compound & space group & functional & L* \\
\hline
AuHfSi₂ & No. 129 & ML-DFT (r2SCAN) & 79.2 \\
Sr3La2O & Cmcm & ML-r²SCAN+rVV10 & 78.4 \\
Al₃N₁₁Ti₆V₃ & No. 14 & ML-DFT (r2SCAN) & 75.9 \\
Sc5BTe4 & I4/m & ML-DFT (r2SCAN) & 64.0 \\
Cr2Co16Ni15Pd2 & C2/c & ML-DFT (r2SCAN) & 84.9 \\
Ce₂Co₃Ru & No. 166 & ML-DFT (r2SCAN) & 81.7 \\
Bi₂Cd & No. 139 & ML-r²SCAN+rVV10 & 87.6 \\
Ge₂MgPd₄Sr & No. 166 & ML-DFT (r2SCAN) & 82.2 \\
Ce₈CoGa₃ & No. 186 & ML-DFT (r2SCAN) & 81.1 \\
MnZn & No. 221 & ML-DFT (r2SCAN) & 73.2 \\
Au₂₀Ba₉Ge₁₂Lu₂Si₃ & No. 99 & ML-DFT (r2SCAN) & 74.5 \\
NiS₃Sr₂ & No. 71 & ML-r²SCAN+rVV10 & 53.9 \\
Co₁₀Mn₈MoZn₇ & No. 155 & ML-DFT (r2SCAN) & 79.4 \\
TiTa6W2 & P42/m & ML-DFT (r2SCAN) & 74.8 \\
FeHf₃Mg & No. 63 & ML-DFT (r2SCAN) & 78.2 \\
CuGe₃Pt₂Y₃ & No. 189 & ML-DFT (r2SCAN) & 74.7 \\